Estimates, from a fitted model

Columns: ML-estimated static dielectric constant; ML-estimated modulus of rigidity [GPa]; ML-estimated Young's modulus [GPa]; ML-estimated Debye temperature [kelvin]
Ca$_4$AsPO (#107) = 22.9 42 101 397
Al$_{0.94}$In$_{0.06}$N = 9.5 120 298 867
VSmSe$_4$ = 15.1 20 51 205
Nb$_2$Se$_3$O$_{14}$ (#33) = 17.4 27 67 338
TiYbO$_3$ = 17.6 76 202 474
SnEuSbO$_6$ = 13.7 66 176 424
P$_{0.4}$As$_{0.6}$ = 17.1 24 57 258
Mn$_3$CaO$_4$ = 17.0 66 159 535
NiMnO$_2$ = 15.2 71 180 529
CaSe0.25Te0.75O5H2 = 9.1 33 84 416
Sr3YNb3O12 (R-3m) = 34.9 67 174 455
LaNiBiI2O9 = 17.8 36 93 290
La$_{0.97}$Eu$_{0.03}$GaO$_3$ (#167) = 28.2 90 216 484
Pr$_2$CBr$_2$ = 16.3 18 46.6 200
Ba3DyNb3O12 = 40.3 61 160 394
Rb$_2$Mg$_2$Se$_3$O$_{12}$ = 6.6 25 62 330
IrCsO$_3$ = 19.9 24 64 214
Gd2CoPdO6 (P21/c) = 17.0 65 168 379
BiTi$_2$AgO$_6$ = 156 60 152 387
YbMg$_4$B$_3$O$_{10}$ (#8) = 9.4 72 190 623
SrHf$_{0.2}$Ti$_{0.8}$O$_3$ = 205 100 258 497
Be$_2$(AsO$_3$)(OH)·H$_2$O = 5.6 27 67 460
PdBi$_2$Se$_4$ = 47.5 15 39.0 156
Nd2MgSnO6 = 17.7 79 197 468